According to ML-r2SCAN, the LiVN2(0001) surface in R-3m has a VBM depth below vacuum of 2.7 eV.

At the ML-r2SCAN level, the (110) surface of Li2CaTiO4 in Pmn21 shows a VBM depth below vacuum of 5.6 eV.

According to ML-r2SCAN, the ZnMnS2(11-20) surface in P3m1 has a VBM depth below vacuum of 6.0 eV.

At the ML-r2SCAN level, the TaSbO5(010) surface in C2/c shows a VBM depth below vacuum of 7.4 eV.